Ru in the Al matrix (T = 400 K)
functional: ML-DFT (r2SCAN)
ΔG_seg (bulk → GB): -0.49 eV

Ga in the Ag matrix (T = 800 K)
functional: ML-DFT (r2SCAN)
ΔG_seg (bulk → GB): -0.19 eV